Q: What does ML-r2SCAN+D3 give for Se-As-S glass (13 at.% As and 7 at.% S, balance Se) (remark: a learned potential made the glass)?
A: The formation energy is 0.06 eV per atom.

Task: estimate the ML-r2SCAN result for Al–Ca–Si–O glass (21.2 at.% Al, 11.8 at.% Ca, 7.8 at.% Si and 59.2 at.% O) (remark: a learned potential made the glass).
Answer: formation energy -3.18 eV per atom

Task: estimate the ML-r2SCAN result for Al<sub>21.7</sub>Si<sub>13.9</sub>Y<sub>5.3</sub>O<sub>40.1</sub>N<sub>18.9</sub> glass (remark: a learned potential made the glass).
Answer: formation energy -2.49 eV per atom

Task: estimate the ML-r2SCAN result for amorphous Si57La43 oxynitride with 27% N (remark: a learned potential made the glass).
Answer: formation energy -2.76 eV per atom

Q: What does ML-r2SCAN+D3 give for amorphous Ge30As22Se48 (remark: a learned potential made the glass)?
A: The formation energy is -0.08 eV per atom.

Task: estimate the ML-r2SCAN+D3 result for amorphous Ga5Ge12Se83 (remark: a learned potential made the glass).
Answer: formation energy -0.09 eV per atom

Q: What does ML-r2SCAN+D3 give for Te-Ge-Se-Si glass (31 at.% Ge, 18 at.% Se and 7 at.% Si, balance Te) (remark: a learned potential made the glass)?
A: The formation energy is -0.03 eV per atom.

Q: What does ML-r2SCAN+D3 give for Sb-Te-Ga-Ge-Se glass (26 at.% Te, 16 at.% Ga, 16 at.% Ge and 15 at.% Se, balance Sb) (remark: a learned potential made the glass)?
A: The formation energy is -0.12 eV per atom.

Task: estimate the ML-r2SCAN+D3 result for Te-Se-Si-Sb glass (27 at.% Se, 20 at.% Si and 9 at.% Sb, balance Te) (remark: a learned potential made the glass).
Answer: formation energy -0.12 eV per atom

Q: What does ML-r2SCAN+D3 give for Se-Te-As-Ta glass (33 at.% Te, 13 at.% As and 10 at.% Ta, balance Se) (remark: a learned potential made the glass)?
A: The formation energy is -0.11 eV per atom.

Task: estimate the ML-r2SCAN result for strontium silicon tantalum oxide glass (Sr<sub>0.71</sub>Si<sub>0.21</sub>Ta<sub>0.08</sub>O<sub>1.33</sub>) (remark: a learned potential made the glass).
Answer: formation energy -3.13 eV per atom

Task: estimate the ML-r2SCAN+D3 result for amorphous As40Si22Te29Se9 (remark: a learned potential made the glass).
Answer: formation energy 0.03 eV per atom

Q: What does ML-r2SCAN+D3 give for amorphous As21Ge13Si66 (remark: a learned potential made the glass)?
A: The formation energy is -0.36 eV per atom.

Q: What does ML-r2SCAN give for amorphous Si80Al12Ti8 oxynitride with 12% N (remark: a learned potential made the glass)?
A: The formation energy is -2.68 eV per atom.

Q: What does ML-r2SCAN give for tin tantalum scandium oxide glass (Sn<sub>0.48</sub>Ta<sub>0.37</sub>Sc<sub>0.15</sub>O<sub>2.11</sub>) (remark: a learned potential made the glass)?
A: The formation energy is -2.51 eV per atom.

Task: estimate the ML-r2SCAN result for magnesium scandium titanium silicon oxide glass (Mg<sub>0.48</sub>Sc<sub>0.24</sub>Ti<sub>0.15</sub>Si<sub>0.13</sub>O<sub>1.4</sub>) (remark: a learned potential made the glass).
Answer: formation energy -3.12 eV per atom

Task: estimate the ML-r2SCAN result for amorphous Sr48Ti35Si17 oxide (remark: a learned potential made the glass).
Answer: formation energy -3.21 eV per atom

Q: What does ML-r2SCAN give for amorphous Se46Ta42Mg12 oxide (remark: a learned potential made the glass)?
A: The formation energy is -2.31 eV per atom.

Q: What does ML-r2SCAN+D3 give for amorphous Sb10Ga7Se63Te20 (remark: a learned potential made the glass)?
A: The formation energy is -0.08 eV per atom.

Q: What does ML-r2SCAN+D3 give for Ge-S-Al-Te-Sb glass (18 at.% S, 13 at.% Al, 12 at.% Te and 10 at.% Sb, balance Ge) (remark: a learned potential made the glass)?
A: The formation energy is -0.25 eV per atom.

Task: estimate the ML-r2SCAN+D3 result for amorphous As35Sb14Te51 (remark: a learned potential made the glass).
Answer: formation energy 0.09 eV per atom

Task: estimate the ML-r2SCAN result for Si<sub>22.2</sub>Ti<sub>12.5</sub>O<sub>57.5</sub>N<sub>7.8</sub> glass (remark: a learned potential made the glass).
Answer: formation energy -2.69 eV per atom

Task: estimate the ML-r2SCAN+D3 result for amorphous Ge21Ga6Se73 (remark: a learned potential made the glass).
Answer: formation energy -0.18 eV per atom

Task: estimate the ML-r2SCAN result for amorphous Si50Y28Al22 oxynitride with 15% N (remark: a learned potential made the glass).
Answer: formation energy -2.91 eV per atom

Task: estimate the ML-r2SCAN+D3 result for Ge-As-Se glass (32 at.% As and 30 at.% Se, balance Ge) (remark: a learned potential made the glass).
Answer: formation energy -0.02 eV per atom

Task: estimate the ML-r2SCAN result for Mg<sub>21</sub>Si<sub>19.7</sub>La<sub>2.1</sub>O<sub>44</sub>N<sub>13.1</sub> glass (remark: a learned potential made the glass).
Answer: formation energy -2.52 eV per atom

Task: estimate the ML-r2SCAN result for amorphous Se61Al39 oxide (remark: a learned potential made the glass).
Answer: formation energy -2.09 eV per atom

Q: What does ML-r2SCAN+D3 give for S-Ga-Sb glass (12 at.% Ga and 7 at.% Sb, balance S) (remark: a learned potential made the glass)?
A: The formation energy is -0.15 eV per atom.

Task: estimate the ML-r2SCAN+D3 result for Se-As-S glass (32 at.% As and 10 at.% S, balance Se) (remark: a learned potential made the glass).
Answer: formation energy -0.01 eV per atom

Task: estimate the ML-r2SCAN result for lanthanum silicon magnesium oxide glass (La<sub>0.46</sub>Si<sub>0.44</sub>Mg<sub>0.1</sub>O<sub>1.67</sub>) (remark: a learned potential made the glass).
Answer: formation energy -3.35 eV per atom

Q: What does ML-r2SCAN+D3 give for Ga-Si-Sb glass (40 at.% Si and 14 at.% Sb, balance Ga) (remark: a learned potential made the glass)?
A: The formation energy is -0.33 eV per atom.

Q: What does ML-r2SCAN give for amorphous Si72Y28 oxide (remark: a learned potential made the glass)?
A: The formation energy is -3.15 eV per atom.